Machine-learning estimates, not calculations

Calculations on Sb(01-15) on a BaNb4O6(001) substrate with surrogate r2SCAN+rVV10 yield a W_sep of 0.73 J m⁻².

With surrogate r2SCAN+rVV10, we obtain for Ag(111) on a Zr(10-11) substrate a W_sep of 2.73 J m⁻².

With surrogate r2SCAN+rVV10, we obtain for YGe(010) on a Nb2GaC(0001) substrate a W_sep of 3.65 J m⁻².

With surrogate r2SCAN+rVV10, we obtain for CuGaO2(01-12) on a B6As(10-11) substrate a W_sep of 1.35 J m⁻².

Calculations on the Mg-terminated MgB2(0001)–TiN(001) interface with surrogate r2SCAN+rVV10 (remark: this method has passed no lab check, and failed one on pairs that react) yield a W_sep of 1.06 J m⁻².

With surrogate r2SCAN+rVV10, we obtain for Pbcn Mo2C(101) on Pnma Ca3AsN(110) (remark: this method failed a lab check: work of separation) a W_sep of 2.18 J m⁻².

With surrogate r2SCAN+rVV10, we obtain for ZnCl2(100) on a CaPtO3(010) substrate a W_sep of 2.26 J m⁻².

With surrogate r2SCAN+rVV10, we obtain for Fe2B(101) on a TiTe2(0001) substrate a W_sep of 1.17 J m⁻².

Calculations on NbPd3(101) on a Ta3B2(100) substrate with surrogate r2SCAN+rVV10 yield a W_sep of 5.45 J m⁻².

With surrogate r2SCAN+rVV10, we obtain for Mo(111) on a FeNi(101) substrate a W_sep of 4.11 J m⁻².

With surrogate r2SCAN+rVV10, we obtain for I-42d ZnCN2(110) on I4/mmm Sr2TiO4(110) a W_sep of 1.07 J m⁻².

With surrogate r2SCAN+rVV10, we obtain for Cu3TaTe4(100) on a PbZrO3(001) substrate a W_sep of 0.83 J m⁻².

With surrogate r2SCAN+rVV10, we obtain for Ti2AlC(0001) on a ThIr5(11-21) substrate a W_sep of 5.43 J m⁻².

With surrogate r2SCAN+rVV10, we obtain for LaSb(100) on a PrCd(111) substrate a W_sep of 1.32 J m⁻².

With surrogate r2SCAN+rVV10, we obtain for I4/mmm TaNi2(110) on Fd-3m ZrW2(100) a W_sep of 4.59 J m⁻².

Calculations on TaB(111) on an IrGe(011) substrate with surrogate r2SCAN+rVV10 yield a W_sep of 3.72 J m⁻².